Learned estimates of DFT results for possibly hypothetical materials (not calculations):

Ga3Pt2Y3 in Cmcm by ML-r2SCAN meta-GGA => density 8.6 g/cm³
Cu12Hf2Sc5Zn7 in P-6m2 by ML-r2SCAN meta-GGA => density 7.6 g/cm³